ML-DFT-r2SCAN predicts that triclinic calcium silver yttrium sulfide CaAgYS3 in No. 1 has a bandgap (r2SCAN, SOC not included) of 1.4 eV.